Estimates, from a fitted model

- Mo5B2O: ML-estimated elastic constant C44 ~ 125 GPa